Machine-learning estimates, not calculations

According to estimated r²SCAN+rVV10, Mg2V2O7 (001) [P-1] covered by TiO (20-1) [C2/m] (remark: this method failed a lab check: work of separation) has a work of separation W_sep of 1.9 J/m^2.
According to estimated r²SCAN+rVV10, TbN (100) [Fm-3m] covered by Fe2B (001) [I4/mcm] (remark: this method failed a lab check: work of separation) has a work of separation W_sep of 3.7 J/m^2.
According to estimated r²SCAN+rVV10, BaPd (010) [Cmcm] covered by DyH2 (111) [Fm-3m] has a work of separation W_sep of 0.8 J/m^2.
According to estimated r²SCAN+rVV10, CaWO4 (001) [I41/a] covered by Ru (10-11) [P63/mmc] (remark: this method failed a lab check: work of separation) has a work of separation W_sep of 1.4 J/m^2.
According to estimated r²SCAN+rVV10, Fe (110) [Im-3m] covered by Cu6Sn5 (100) [C2/c] has a work of separation W_sep of 2.8 J/m^2.
At the estimated r²SCAN+rVV10 level, P-3m1 Er2O2Se(0001) on R-3m KLaO2(0001) shows a work of separation W_sep of 0.3 J/m^2.
At the estimated r²SCAN+rVV10 level, KLaO2 (10-14) [R-3m] covered by Co2MnSn (100) [Fm-3m] (remark: this method failed a lab check: work of separation) shows a work of separation W_sep of 1.3 J/m^2.
According to estimated r²SCAN+rVV10, I41/amd Mo2N(001) on Pm-3m BaZrO3(100) (remark: this method failed a lab check: work of separation) has a work of separation W_sep of 2.8 J/m^2.
According to estimated r²SCAN+rVV10, K2MgH4 (001) [I4/mmm] covered by AgScSe2 (0001) [P-3m1] has a work of separation W_sep of 1.2 J/m^2.
At the estimated r²SCAN+rVV10 level, PbS (100) [Fm-3m] covered by Sr4As2O (001) [I4/mmm] shows a work of separation W_sep of 0.8 J/m^2.
At the estimated r²SCAN+rVV10 level, NiS (11-20) [R3m] covered by ZrSi (111) [Cmcm] shows a work of separation W_sep of 2.1 J/m^2.
According to estimated r²SCAN+rVV10, Pm-3m SrMg(111) on Pbam Ru5Si3(010) has a work of separation W_sep of 2.8 J/m^2.
At the estimated r²SCAN+rVV10 level, CuCl (110) [F-43m] covered by In (110) [I4/mmm] (remark: this method failed a lab check: work of separation) shows a work of separation W_sep of 0.6 J/m^2.
According to estimated r²SCAN+rVV10, CuInTe2 (001) [I-42d] covered by TbMg (100) [Pm-3m] (remark: this method failed a lab check: work of separation) has a work of separation W_sep of 2.4 J/m^2.
According to estimated r²SCAN+rVV10, CaMg2Bi2 (10-11) [P-3m1] covered by ZrSi2 (001) [Cmcm] (remark: this method failed a lab check: work of separation) has a work of separation W_sep of 0.9 J/m^2.
According to estimated r²SCAN+rVV10, LaSb5O12 (10-14) [R-3m] covered by ScNbO4 (110) [P2/c] has a work of separation W_sep of 1.2 J/m^2.
According to estimated r²SCAN+rVV10, C54-type TiSi2 (010) covered by Sr (111) (remark: this method has passed no lab check, and failed one on pairs that react) has a work of separation W_sep of 1.8 J/m^2.
According to estimated r²SCAN+rVV10, Ba2HfS4 (001) [I4/mmm] covered by RbF (100) [Fm-3m] has a work of separation W_sep of 0.4 J/m^2.
According to estimated r²SCAN+rVV10, P6/mmm YCo5(10-10) on P6/mmm TiB2(10-11) has a work of separation W_sep of 4.2 J/m^2.
At the estimated r²SCAN+rVV10 level, ZnF2 (110) [P42/mnm] covered by Ca4P2O (001) [I4/mmm] shows a work of separation W_sep of 1.1 J/m^2.
According to estimated r²SCAN+rVV10, Ba2ZrO4 (001) [I4/mmm] covered by TiSe (10-10) [P63/mmc] (remark: this method failed a lab check: work of separation) has a work of separation W_sep of 0.3 J/m^2.
At the estimated r²SCAN+rVV10 level, TiAlN2 (001) [P4/mmm] [rock salt (100)] covered by MoSi2 (001) [I4/mmm] shows a work of separation W_sep of 2.3 J/m^2.
At the estimated r²SCAN+rVV10 level, Lu2WO6 (001) [P2/c] covered by HfS3 (001) [P21/m] shows a work of separation W_sep of 0.5 J/m^2.
At the estimated r²SCAN+rVV10 level, LiPb (11-20) [R-3m] covered by NiSi (001) [Pnma] shows a work of separation W_sep of 1.5 J/m^2.